Estimates for ideal, clean interfaces

compound, theory, remark, work of separation [J/m²]
P63/mmc AuSn(0001) on Fddd Ag2SO4(001), estimated r²SCAN+rVV10, this method failed a lab check: work of separation, 0.87
tungsten mononitride (0001) [P6̄m2] deposited on TaIr₃ (111) [Pm3̄m], estimated r²SCAN+rVV10, -, 7.44
silver (100) [Fm3̄m] deposited on copper dialuminide (101) [I4/mcm], estimated r²SCAN+rVV10, -, 2.21
Fd-3m NdPt2(111) on R-3m PdCoO2(01-12), estimated r²SCAN+rVV10, -, 3
MgAu (110) [Pm3̄m] deposited on triiron aluminide (100) [Fm3̄m], estimated r²SCAN+rVV10, -, 2.43
chromium aluminum carbide (0001) [P6₃/mmc] deposited on zinc hexafluorostannate (011̄2) [R3̄], estimated r²SCAN+rVV10, this method failed a lab check: work of separation, 1.02
terbium (0001) [P6₃/mmc] deposited on Ir₃Si₄ (100) [Pnma], estimated r²SCAN+rVV10, -, 4.06
indium monoselenide (0001) [P6̄m2] deposited on CaGeN₂ (110) [I4̄2d], estimated r²SCAN+rVV10, -, 0.39
osmium diantimonide (101) [Pnnm] deposited on Ag₂GeS₃ (100) [Cmc2₁], estimated r²SCAN+rVV10, -, 0.92
copper indium sulfide (110) [I4̄2d] deposited on La₂TiO₅ (001) [Pnma], estimated r²SCAN+rVV10, -, 1.3
Pm-3m TbMg(100) on Fm-3m LiBr(110), estimated r²SCAN+rVV10, this method failed a lab check: work of separation, 0.83
molybdenum diphosphide (010) [Cmc2₁] deposited on BaPd (111) [Cmcm], estimated r²SCAN+rVV10, -, 1.89
P63/mmc Zr(0001) on P-3m1 Nd2O3(0001), estimated r²SCAN+rVV10, this method failed a lab check: work of separation, 1.87
lutetium (101̄1) [P6₃/mmc] deposited on Hf₃Si₂ (100) [P4/mbm], estimated r²SCAN+rVV10, -, 3.3
Ti₂AlN (0001) [P6₃/mmc] deposited on potassium tetrachloropalladate(II) (100) [P4/mmm], estimated r²SCAN+rVV10, this method failed a lab check: work of separation, 2.45
Fm-3m CoSi2(111) on P4/mmm PdHg(110), estimated r²SCAN+rVV10, -, 2.23
Sc₃InN (100) [Pm3̄m] deposited on Ta₂Se₃ (101̄) [P2₁/m], estimated r²SCAN+rVV10, -, 1.45
Hf₂Te (100) [C2/m] deposited on thorium monophosphide (100) [Fm3̄m], estimated r²SCAN+rVV10, -, 1.39
Fm-3m Al(111) on P63/mmc GaS(0001), estimated r²SCAN+rVV10, this method failed a lab check: work of separation, 0.32
molybdenum (110) [Im3̄m] deposited on YPt₃ (110) [Pm3̄m], estimated r²SCAN+rVV10, -, 4.76
titanium (101̄0) [P6₃/mmc] deposited on palladium sulfide (001) [P4₂/m], estimated r²SCAN+rVV10, this method failed a lab check: work of separation, 4.65
NiMnSb (100) [F4̄3m] deposited on copper (111) [Fm3̄m], estimated r²SCAN+rVV10, -, 2.72
platinum diselenide (0001) [P3̄m1] deposited on NbIr₃ (111) [Pm3̄m], estimated r²SCAN+rVV10, -, 1.92
LaRh₂ (100) [Fd3̄m] deposited on zinc thiogallate (100) [I4̄], estimated r²SCAN+rVV10, this method failed a lab check: work of separation, 1.96
indium (110) [I4/mmm] deposited on tungsten disilicide (001) [I4/mmm], estimated r²SCAN+rVV10, -, 1.55
I4/mcm Hf2Ge(112) on P6/mmm TiB2(0001), estimated r²SCAN+rVV10, -, 5.08
chromium aluminum carbide (0001) [P6₃/mmc] deposited on PtIn₂ (110) [Fm3̄m], estimated r²SCAN+rVV10, -, 3.27
vanadium (110)–tantalum monoboride (111) (CrB type) interface, estimated r²SCAN+rVV10, "this method has passed no lab check, and failed one on pairs that react", 5.21
magnesium chloride (0001) [P3̄m1] deposited on RbSmSe₂ (101̄4) [R3̄m], estimated r²SCAN+rVV10, -, 0.22
I4/mmm Y2BiO2(103) on P21/m ZrTe3(001), estimated r²SCAN+rVV10, -, 0.78
Ti₆Ge₅ (010) [Ibam] deposited on LuIr₂ (100) [Fd3̄m], estimated r²SCAN+rVV10, -, 3.78
VRh₃ (100) [Pm3̄m] deposited on Sr₃Ti₂O₇ (001) [I4/mmm], estimated r²SCAN+rVV10, this method failed a lab check: work of separation, 2.05